Surrogate-model predictions

According to ML-estimated r2SCAN+rVV10, ErAs (100) on YCu₅ (10-10) has an ideal work of separation (W_sep) of 1.9 J/m^2.
At the ML-estimated r2SCAN+rVV10 level, Li₂S (110) on Li₂Te (111) shows an ideal work of separation (W_sep) of 0.6 J/m^2.
At the ML-estimated r2SCAN+rVV10 level, P42/mnm CrO2(110) on C2/m Ga2O3(100) (remark: this method failed a lab check: work of separation) shows an ideal work of separation (W_sep) of 0.6 J/m^2.
At the ML-estimated r2SCAN+rVV10 level, F-43m BN(100) on Pbca ZnAs(100) shows an ideal work of separation (W_sep) of 1.2 J/m^2.
At the ML-estimated r2SCAN+rVV10 level, Ccce AuSn4(001) on P63/mmc RhTe(10-10) shows an ideal work of separation (W_sep) of 1.3 J/m^2.
At the ML-estimated r2SCAN+rVV10 level, Fm-3m NaCl(100) on Cmme Pb2OClF(010) shows an ideal work of separation (W_sep) of 0.3 J/m^2.
At the ML-estimated r2SCAN+rVV10 level, PdCu₃ (100) on NbGa₃ (112) shows an ideal work of separation (W_sep) of 3.5 J/m^2.
According to ML-estimated r2SCAN+rVV10, TbHg (110) on Mo₃Te₄ (10-11) has an ideal work of separation (W_sep) of 1.7 J/m^2.
According to ML-estimated r2SCAN+rVV10, W₂C (101) on Nb₂Se (100) has an ideal work of separation (W_sep) of 3.1 J/m^2.
At the ML-estimated r2SCAN+rVV10 level, NbAu₂ (11-20) on Ni₂Si (100) shows an ideal work of separation (W_sep) of 3.4 J/m^2.
According to ML-estimated r2SCAN+rVV10, CuAu (101) on Ta₂Ni (110) has an ideal work of separation (W_sep) of 4.2 J/m^2.
At the ML-estimated r2SCAN+rVV10 level, Ir (100) on NbPd₃ (101) shows an ideal work of separation (W_sep) of 5.7 J/m^2.
According to ML-estimated r2SCAN+rVV10, Hf (0001) on LaRh₂ (100) has an ideal work of separation (W_sep) of 4.1 J/m^2.
At the ML-estimated r2SCAN+rVV10 level, ilmenite-type CaSnO₃ (01-12) on B₆As (01-12) shows an ideal work of separation (W_sep) of 3 J/m^2.
At the ML-estimated r2SCAN+rVV10 level, PdHg (101) on BaAg₂ (112) shows an ideal work of separation (W_sep) of 1.7 J/m^2.
According to ML-estimated r2SCAN+rVV10, Co(0001) on YVO4(110) (zircon structure) (remark: this method failed a lab check: a work of adhesion's change between two substrates) has a separation work of 1.2 J/m^2.